# Learned estimates of DFT results for possibly hypothetical materials

We ran ML-DFT-r2SCAN on Mn2MoBa [#225] and found that its shear modulus of elasticity is 19 GPa.

We ran ML-DFT-HSE06 on Mg3Pd2Cu [#123] and found that its estimated band gap is 0.0 eV.

We ran ML-DFT-r2SCAN on NaCu2AsS4 [#31] and found that its electronic contribution to the dielectric constant is 7.5.

When Mg9Al2Ni2Pd3Pt3 [#123] is calculated with ML-DFT-r2SCAN, the shear modulus of elasticity is 42 GPa.

When In0.49Sn0.41Mg0.1O1.66 glass is calculated with ML-r²SCAN+rVV10 (remark: a learned potential made the glass), the energy of formation from the elements is -1.9 eV atom⁻¹.

When CaBiF5 [#57] is calculated with ML-DFT-r2SCAN, the shear modulus of elasticity is 28 GPa.

We ran ML-DFT-r2SCAN on v_C^0 in Ta2VC3 [#12] (C-rich) and found that its E_form is 0.3 eV.

When the (101) surface of Sc2CuSi [P21/m] is calculated with ML-r²SCAN+rVV10, the specific surface energy is 1.6 J/m².